About these data: all values are estimated by a machine-learned model of the named method and are neither calculated nor measured. Some random noise has been added.

Q: What is the ML-predicted HSE total binding energy (neutral cluster relative to all its separate neutral parts, positive if bound) for the vacancy-dopant cluster BeIn2V in Ge (germanium)? A: 2.6 eV.
Going by ML-predicted r2SCAN+rVV10, the relaxed adhesion energy (work per area to split the interface, minimized over which surface keeps the impurity) for FeB-structured zirconium monosilicide (210) covered first with C at an areal density of 4.6 nm^-2 and then with aluminum(111) (remark: this method has passed no lab check, and failed one on pairs that react) should be 1.88 J/m².
Within the ML-predicted HSE approximation, the sequential binding energy (energy with which the preformed neutral cluster holds one further neutral interstitial) for diamond-cubic Ge (Fd-3m) containing interstitial Fe attached to a vacant site bordered by one In in substitutional positions takes the value about 2.7 eV.
With exchange and correlation described by ML-predicted r²SCAN, the segregation energy (final minus initial energy as the dopant leaves the semiconductor interior for the best interface site) for Ga occupying one Ge site at the interface of germanium(111) with an overlayer of Ca₅Si₃ (relaxed from COD 1525743) (remark: an idealized interface) is -0.8 eV.
Result for Mo₃Ge on silicon(001) with an extra C atom between lattice sites at the interface (remark: an idealized interface), ML-predicted r²SCAN level, segregation energy (final minus initial energy as the dopant leaves the semiconductor interior for the best interface site): about -2.89 eV.
The pairing energy (positive = bound) for neutral pair from neutral constituents that ML-predicted HSE assigns to an interstitial Fe atom adjacent to Pd on the Si site in alpha-quartz SiO₂ is 7.90 eV.
Applied to one Al atom in place of a host Ge atom where palladium (fcc) meets germanium(001) (remark: an idealized interface), ML-predicted r²SCAN gives the segregation energy as -0.95 eV.
Using ML-predicted HSE, we find that the total association energy (energy released when the vacancy and all dopants come together, all species neutral) for a single BeInV defect in α-Ge is about 2.3 eV.
If you need the relaxed work of adhesion for the interface between nickel monoaluminide (110) and Hf-terminated orthorhombic perovskite-structured strontium hafnate (101) containing 12.1 atoms of H per square nanometre (remark: not checked against measurements), ML-predicted r²SCAN gives 0.35 J/m².
System: the Al_i defect placed at the gallium-on-germanium(001) interface (remark: an idealized interface); functional: ML-predicted r²SCAN; interface segregation energy: about -2.7 eV.
The relaxed separation energy per unit area obtained with ML-predicted r²SCAN for osmium(0001) on tantalum nitride (101̄1) (ε-TaN type) with S at 10.8 atoms per nm² trapped beneath the film (remark: not checked against measurements) is 1.66 J/m².
Checked the ML-predicted HSE binding energy (isolated defects minus complex) for neutral defects for the Bi_P–V_Ga center in gallium monophosphide and got about 1.6 eV.
In ML-predicted HSE, the binding energy (positive if they attract) (between neutral defects) associated with a P–Se defect pair (P(Ge)–Se(Si)) in zinc-blende SiGe (F-43m, alloy with ordered site occupancy) is about 1.0 eV.
Entry for Au on Si's site next to interstitial Na in 4H-SiC (P63mc): ML-predicted HSE binding energy (positive if they attract) (between neutral defects) = 3.5 eV.
